Estimated by a model fitted to DFT

Q: What does surrogate r²SCAN+rVV10 give for tungsten(110) [Pm-3n] on Co2FeAl(111) [Fm-3m]?
A: The work of separation per unit area is 5.12 J m-2.

Task: estimate the surrogate r²SCAN+rVV10 result for P-62m TaN(11-20) on P41212 Ti5Si4(001).
Answer: work of separation per unit area 3.29 J m-2

Q: What does surrogate r²SCAN+rVV10 give for molybdenum dioxide (10-1) [P2_1/c] on boron suboxide (0001) [R-3m] (remark: this method failed a lab check: work of separation)?
A: The work of separation per unit area is 4.07 J m-2.

Q: What does surrogate r²SCAN+rVV10 give for the platinum(111)/corundum-structured indium oxide (01−12) interface (remark: this method failed a lab check: a work of adhesion's change between two substrates)?
A: The interface separation energy is 1.76 J m-2.

Task: estimate the surrogate r²SCAN+rVV10 result for platinum(100) [Fm-3m] on zinc indium telluride (100) [I-4] (remark: this method failed a lab check: work of separation).
Answer: work of separation per unit area 2.32 J m-2

Task: estimate the surrogate r²SCAN+rVV10 result for NbRu(111) [P4/mmm] on Ti3O(0001) [P-31c].
Answer: work of separation per unit area 5.07 J m-2

Task: estimate the surrogate r²SCAN+rVV10 result for gallium fluoride (11-20) [R-3c] on barium germanate (001) [P2_12_12_1].
Answer: work of separation per unit area 0.97 J m-2

Task: estimate the surrogate r²SCAN+rVV10 result for silver hexafluoroantimonate (100) [Ia-3] on ruthenium diantimonide (101) [Pnnm].
Answer: work of separation per unit area 1 J m-2

Q: What does surrogate r²SCAN+rVV10 give for thulium(10-10) [P6_3/mmc] on IrGe(011) [Pnma]?
A: The work of separation per unit area is 4.32 J m-2.

Task: estimate the surrogate r²SCAN+rVV10 result for SrPd5(0001) [P6/mmm] on niobium disilicide (10-11) [P6_222].
Answer: work of separation per unit area 4.15 J m-2

Task: estimate the surrogate r²SCAN+rVV10 result for CoPt(100) [P4/mmm] on AgScSe2(10-12) [P-3m1] (remark: this method failed a lab check: work of separation).
Answer: work of separation per unit area 2.16 J m-2

Q: What does surrogate r²SCAN+rVV10 give for I-42d SiO2(100) on P3121 GaAsO4(01-12)?
A: The work of separation per unit area is 2.24 J m-2.

Task: estimate the surrogate r²SCAN+rVV10 result for tungsten carbide (10-10) [P-6m2] on digallium pentatelluride (101) [I4/m] (remark: this method failed a lab check: work of separation).
Answer: work of separation per unit area 1.11 J m-2

Task: estimate the surrogate r²SCAN+rVV10 result for P63/mmc Zn(10-10) on Pnma PbCl2(001) (remark: this method failed a lab check: work of separation).
Answer: work of separation per unit area 0.43 J m-2

Q: What does surrogate r²SCAN+rVV10 give for P21/m MoTe2(001) on Pnma NiGe(101)?
A: The work of separation per unit area is 1.06 J m-2.

Task: estimate the surrogate r²SCAN+rVV10 result for dihafnium silicide (101) [I4/mcm] on carbon(0001) [P6_3/mmc].
Answer: work of separation per unit area 0.96 J m-2

Q: What does surrogate r²SCAN+rVV10 give for hafnium trisulfide (001) [P2_1/m] on zinc silicon nitride (010) [Pna2_1]?
A: The work of separation per unit area is 0.37 J m-2.

Task: estimate the surrogate r²SCAN+rVV10 result for titanium disilicide (010) [Cmcm] on tantalum nitride (10-11) [P-62m].
Answer: work of separation per unit area 3.12 J m-2

Q: What does surrogate r²SCAN+rVV10 give for Ta2AlC(0001) [P6_3/mmc] on BaPd(010) [Cmcm]?
A: The work of separation per unit area is 1.63 J m-2.

Task: estimate the surrogate r²SCAN+rVV10 result for V3B4(110) [Immm] on cobalt(10-10) [P6_3/mmc].
Answer: work of separation per unit area 4.39 J m-2

Task: estimate the surrogate r²SCAN+rVV10 result for protactinium(110) [I4/mmm] on gold(I) bromide (001) [P4_2/ncm] (remark: this method failed a lab check: work of separation).
Answer: work of separation per unit area 2.84 J m-2

Task: estimate the surrogate r²SCAN+rVV10 result for Ta3B2(110) [P4/mbm] on Zr2Ni(101) [I4/mcm].
Answer: work of separation per unit area 4.98 J m-2

Task: estimate the surrogate r²SCAN+rVV10 result for TiGa3(112) [I4/mmm] on Mo2GaC(0001) [P6_3/mmc].
Answer: work of separation per unit area 4.26 J m-2

Q: What does surrogate r²SCAN+rVV10 give for sodium(100) [Im-3m] on titanium disulfide (0001) [P-3m1] (remark: this method failed a lab check: work of separation)?
A: The work of separation per unit area is 1.33 J m-2.